Estimates, from a fitted model

ML-estimated resistivity [μΩ cm]:
Tl(ZrSe)2: 150
Ce3Si11W23: 90
Cr2GeTe: 220
cubic Nb0.6W0.4 (Im-3m, no. 229): 9
CrCo2Te4: 320
NdPdAs: 140
NdAsS: 170
HfMg12Sc2Co12: 61